Surrogate-model predictions

Task: estimate the surrogate r2SCAN+rVV10 result for cubic SrZrO$_3$(100) with a Th(111) overlayer (remark: this method failed a lab check: work of separation).
Answer: work of separation 1.39 J m-2

Task: estimate the surrogate r2SCAN+rVV10 result for KI(110) with a RbAu(110) overlayer.
Answer: work of separation 0.34 J m-2

Task: estimate the surrogate r2SCAN+rVV10 result for InSe(0001) [P$\bar{6}$m2] with an YMg(111) overlayer (remark: this method failed a lab check: work of separation).
Answer: work of separation 2.25 J m-2

Q: What does surrogate r2SCAN+rVV10 give for SrZnO$_2$(101) with a Na$_3$As(10$\bar{1}$0) overlayer?
A: The work of separation is 1.04 J m-2.

Task: estimate the surrogate r2SCAN+rVV10 result for Immm V3B4(110) on Im-3m Ta(110).
Answer: work of separation 4.89 J m-2

Q: What does surrogate r2SCAN+rVV10 give for ScSi(111) with a ScB$_2$(10$\bar{1}$1) overlayer?
A: The work of separation is 2.77 J m-2.

Q: What does surrogate r2SCAN+rVV10 give for Be(0001) on a Ta$_2$B(101) substrate (remark: this method has passed no lab check, and failed one on pairs that react)?
A: The work of separation is 3.96 J m-2.

Task: estimate the surrogate r2SCAN+rVV10 result for Pm-3n V3Si(100) on F-43m CdTe(100) (remark: this method failed a lab check: work of separation).
Answer: work of separation 1.99 J m-2

Q: What does surrogate r2SCAN+rVV10 give for I4/mmm Pa(110) on Pnma NiSi(001)?
A: The work of separation is 4.31 J m-2.

Task: estimate the surrogate r2SCAN+rVV10 result for Pt$_3$Ge(101) with a Co$_2$MnGe(100) overlayer.
Answer: work of separation 3.89 J m-2

Task: estimate the surrogate r2SCAN+rVV10 result for SrCuAs(10$\bar{1}$0) with a Pd(111) overlayer (remark: this method failed a lab check: work of separation).
Answer: work of separation 1.91 J m-2

Task: estimate the surrogate r2SCAN+rVV10 result for Ta(110) on a VB(101) substrate (remark: this method has passed no lab check, and failed one on pairs that react).
Answer: work of separation 5.08 J m-2

Task: estimate the surrogate r2SCAN+rVV10 result for TiSb$_2$(110) with a SrNb$_4$O$_6$(001) overlayer.
Answer: work of separation 1.28 J m-2

Q: What does surrogate r2SCAN+rVV10 give for Ca(001) on a C54-structured TiSi$_2$(001) substrate (remark: this method has passed no lab check, and failed one on pairs that react)?
A: The work of separation is 1.72 J m-2.

Q: What does surrogate r2SCAN+rVV10 give for Pm-3m NiAl(111) on Pnnm InS(101) (remark: this method failed a lab check: work of separation)?
A: The work of separation is 1.63 J m-2.

Task: estimate the surrogate r2SCAN+rVV10 result for CuAu(101) on ZrO2(210) (polar orthorhombic hafnia structure) (remark: this method failed a lab check: a work of adhesion's change between two substrates).
Answer: work of separation 0.84 J m-2